Machine-learning estimates, not calculations

m-ZrO2, Ag_Zr-H_i complex | surrogate HSE06 | pair binding energy at total charge 0 0.84 eV
wurtzite AlN (P63mc), complex of Li substituting for Al and a Se atom occupying a N site | estimated HSE06 | association energy for Li_Al(0) + Se_N(+1) → Li_Al–Se_N(+1) 2.27 eV
rutile SnO2, Na occupying one Sn site in the first coordination shell of one In atom in place of a host Sn atom | ML-estimated HSE06 | binding energy when E_F lies at the valence band's top 0.81 eV
α-Al2O3 (R-3c), C on O's site next to interstitial Cu | ML-predicted HSE06 | binding energy (positive if they attract) (Fermi level at the valence band's top) -4.95 eV